Estimates from a network trained on simulations for materials that may not exist (not simulated directly):

* Sc3S4 (space group #139): ML-r2SCAN, quasi-harmonic to first order mean linear thermal expansion coefficient at 300 K from r2SCAN 10.7 ppm/°C
* PbBi2Te4 (space group #166): ML-r2SCAN+rVV10, quasi-harmonic to first order mean linear thermal expansion coefficient at 300 K from r2SCAN 15.1 ppm/°C
* LaAl3Ge2 (space group #194): ML-r2SCAN, quasi-harmonic to first order mean linear thermal expansion coefficient at 300 K from r2SCAN 15.1 ppm/°C
* ordered Mg3.5Zn0.5GaFe7O16 (space group #63): ML-r2SCAN, quasi-harmonic to first order mean linear thermal expansion coefficient at 300 K from r2SCAN 7.4 ppm/°C
* ordered Cs1.5Rb0.5NiAs2 (space group #36): ML-r²SCAN average linear thermal expansion coefficient at 300 K 23.9 ppm/°C
* Pu3SiO8 (space group #71): ML-r2SCAN, quasi-harmonic to first order mean linear thermal expansion coefficient at 300 K from r2SCAN 6.5 ppm/°C
* Fe3B2 (space group P4/mbm): ML-r²SCAN average linear thermal expansion coefficient at 300 K 7.6 ppm/°C
* Y8Ga7Bi4B (space group #147): ML-r2SCAN, quasi-harmonic to first order mean linear thermal expansion coefficient at 300 K from r2SCAN 13.5 ppm/°C
* K3LiMg2Sc2W2O14 (space group P21): ML-r2SCAN, quasi-harmonic to first order mean linear thermal expansion coefficient at 300 K from r2SCAN 13.1 ppm/°C
* sillenite Bi12ZrO20: ML-r²SCAN average linear thermal expansion coefficient at 300 K 16.3 ppm/°C
* WMoGe4 (space group P4/mmm): ML-r2SCAN, quasi-harmonic to first order mean linear thermal expansion coefficient at 300 K from r2SCAN 8.4 ppm/°C
* Tl6SiS4 (space group #63): ML-r2SCAN, quasi-harmonic to first order mean linear thermal expansion coefficient at 300 K from r2SCAN 24.9 ppm/°C